Machine-learning estimates, not calculations

ML-estimated HSE06 predicts that K on Mo's site next to a vacancy of Mo in 2H-MoS2 in P63/mmc has an energy gain upon K_Mo(-2) + v_Mo(-1) → K_Mo–v_Mo(-3) of 2.05 eV.

ML-HSE06 predicts that Si on B's site next to interstitial F in h-BN has a binding energy of the neutral pair of 4.57 eV.

ML-predicted HSE06 predicts that the nearest-neighbour configuration of the Zn-on-Si substitution and a single Al atom replacing Si in diamond cubic Si has a binding energy (positive if they attract) (between neutral defects) of 1.17 eV.

surrogate HSE06 gives Ga on the Zn site paired with a missing S atom in cubic ZnS a fixed-charge binding energy (q = -1) of 1.6 eV.

ML-predicted HSE06 gives substitutional Sb on the Ga sublattice paired with interstitial H in cubic GaAs a binding energy (positive if they attract) (Fermi level at mid-gap) of 0.68 eV.

ML-predicted HSE06 gives As on the O site next to I at an O site in β-Ga2O3 a binding energy (positive if they attract) (Fermi level at mid-gap) of 0.22 eV.

ML-HSE06 predicts that a Se_O substitution paired with Ti substituting for Al in α-Al2O3 has a binding energy (attraction positive) for Se_O(+2) + Ti_Al(+1) → Se_O–Ti_Al(+3) of -0.54 eV.

ML-predicted HSE06 predicts that Cu on Ga's site next to interstitial O in wurtzite GaN has an energy lowering upon pairing, Cu_Ga(-2) + O_i(0) → Cu_Ga–O_i(-2) of 0.31 eV.

estimated HSE06 predicts that B in place of one C atom next to In at a Si site in 3C-SiC has a binding energy (positive if they attract) (B_C(-1) + In_Si(-1) → B_C–In_Si(-2)) of -0.81 eV.

estimated HSE06 predicts that Be on Ti's site next to P on O's site in anatase (TiO2) has a fixed-charge binding energy (q = +1) of 2.31 eV.

ML-predicted HSE06 gives scandium replacing an aluminum atom beside gallium in place of one nitrogen atom in wurtzite AlN a binding energy (positive if they attract) (Fermi level at the conduction band's bottom) of 0.37 eV.

ML-HSE06 gives the Sr_Si-N_i complex in α-quartz SiO2 a pair binding energy (Sr_Si(0) + N_i(+1) → Sr_Si–N_i(+1)) of 2.94 eV.